Within ML-HSE06, rhombohedral Rb3La2AgS4 in #166 is found to have a predicted Eg of 2.01 eV.
F vacancy in CaSr2F6 in I4/mmm was studied in ML-r2SCAN with HSE06 band edges (remark: further charges may be stable), where its (0/1+) CTL above the VBM equals 7.47 eV.
Within ML-r2SCAN with hybrid band edges, amorphous Si0.9Al0.1O1.95 deposited on InP (remark: a learned potential made the glass; this method failed a lab check) is found to have a ΔEc (insulator minus the semiconductor) of 4.44 eV.
LaPdAgSn2 in P-4m2 was studied in ML-r²SCAN, where its unscreened plasma frequency equals 5.05 eV.
K2Tl4Mo2As2O17 in P-31m was studied in ML-r2SCAN+U, where its effective mass (holes) equals 2.67 m0.
tetragonal Mg2Cu in #139 was studied in ML-r²SCAN, where its orientation-averaged linear expansion coefficient α(300 K) equals 19.8 10⁻⁶/K.
Within ML-HSE06 + SOC, the In0.75Ga0.25As0.75Sb0.25–Al0.625Ga0.375As0.5625Sb0.4375 heterointerface, (001) orientation, at the in-plane lattice constant of InP (remark: this method failed a lab check) is found to have a band offset CBM(second layer) − CBM(first layer) of 1.03 eV.
the TaS2/α-In2Se3 monolayer (tetrahedral In down) junction was studied in ML-r2SCAN+rVV10, where its work per unit area to rigidly separate the interface equals 0.25 J m-2.
a stack with a mixed oxide of cerium (50%) and tungsten (50%) between amorphous SiO2 and amorphous HfO2 at a coverage of 3.6×10¹⁴ cations/cm² was studied in ML-r²SCAN (remark: a learned potential made the glass; this method failed a lab check; the HfO2 is largely crystalline), where its ΔVT equals -0.474 V.
crystalline BeYN2 on amorphous ZrO2 was studied in ML-r²SCAN (remark: a learned potential made the glass; this method failed a lab check), where its effective gate work function φm,eff equals 3.76 eV.
C on O's site in VO(PO4) in P4/n was studied in ML-r2SCAN+rVV10 with HSE06 band edges (remark: further charges may be stable), where its (0/1+) CTL above the VBM equals 2.22 eV.
amorphous W65Hf19Si12P4 was studied in ML-r²SCAN (remark: a learned potential made the glass), where its mass density equals 15.66 g/cc.
the β-In0.5Al0.5GaO3–β-Ga0.75Al1.25O3 heterointerface, (010) orientation, at the in-plane lattice constant of β-Al0.5In0.25Ga1.25O3 was studied in an ML model of a dielectric-dependent hybrid + SOC (remark: this method failed a lab check), where its band offset CBM(second layer) − CBM(first layer) equals 1.35 eV.
Within ML-r²SCAN, Y2Mg3Ni2Sn12Ru12 in P6/mmm (remark: without LO-TO splitting) is found to have a highest phonon wavenumber at q = 0 (without LO–TO splitting) of 306 1/cm.
Within an ML model of a dielectric-dependent hybrid + SOC, LaInO3/SrHfO3 on Sr0.5Ca0.5HfO3(001) (remark: this method failed a lab check) is found to have a band offset CBM(second layer) − CBM(first layer) of 0.78 eV.
Within ML-r²SCAN, a (101) slab of tetragonal lithium phosphate (Li3PO4) in #121 is found to have a surface energy γ of 0.81 J m-2.